Estimated by a model fitted to DFT

[ML-predicted DFT-HSE06] wurtzite GaN, complex of a Ga self-interstitial and a vacant N site: E_b (E_F at the CBM, energy cost of separating the pair) = 3.41 eV
[surrogate DFT-HSE06] m-HfO2, complex of Fe in an interstitial position and C in an interstitial position: E_b (C_i^{2+} + Fe_i^{2+} → (C_i–Fe_i)^{4+}, energy cost of separating the pair) = 0.35 eV
[ML-DFT-HSE06] alpha-Al2O3 (space group R-3c), Hf on Al's site next to Sn on Al's site: E_b (Hf_Al^{-} + Sn_Al^{-} → (Hf_Al–Sn_Al)^{2-}, energy cost of separating the pair) = 1.22 eV
[surrogate DFT-HSE06] alpha-quartz SiO2 (space group P3221), Li on Si's site next to interstitial Cu: E_b (Li_Si^{0} + Cu_i^{+} → (Li_Si–Cu_i)^{+}, energy cost of separating the pair) = 3.36 eV
[ML-predicted DFT-HSE06] 3C-SiC (space group F-43m), Ge on Si's site next to interstitial Cu: E_b (Ge_Si^{0} + Cu_i^{+} → (Ge_Si–Cu_i)^{+}, energy cost of separating the pair) = 0.08 eV
[ML-DFT-HSE06] beta-Ga2O3 (space group C2/m), Sc on Ga's site next to Si on O's site: E_b (Sc_Ga^{0} + Si_O^{5+} → (Sc_Ga–Si_O)^{5+}, energy cost of separating the pair) = 0.21 eV
[ML-DFT-HSE06] ceria (CeO2) (space group Fm-3m), C on O's site next to interstitial Co: E_b (neutral pair from neutral constituents, energy cost of separating the pair) = 2 eV
[ML-estimated DFT-HSE06] ZnGaInO4 (space group P2/m, no. 10), complex of Zr at the Zn position and Ge at the Zn position, compositionally ordered alloy: E_b (neutral pair from neutral constituents, energy cost of separating the pair) = -0.71 eV
[ML-DFT-HSE06] diamond-cubic Ge (space group Fd-3m), interstitial N next to interstitial Na: E_b (E_F at the VBM, energy cost of separating the pair) = 0.27 eV
[ML-predicted DFT-HSE06] cubic BN, complex of Mn at the B position and Ca at the B position: E_b (E_F at midgap, energy cost of separating the pair) = 0.56 eV
[ML-DFT-HSE06] wurtzite ZnO (space group P6_3mc, no. 186), complex of Ni in an interstitial position and Na at the Zn position: E_b (Na_Zn^{-} + Ni_i^{+} → (Na_Zn–Ni_i)^{0}, energy cost of separating the pair) = 0.88 eV
[ML-DFT-HSE06] monoclinic ZrO2 (space group P2_1/c, no. 14), complex of Sb at the Zr position and Ga at the Zr position: E_b (neutral pair from neutral constituents, energy cost of separating the pair) = 3.49 eV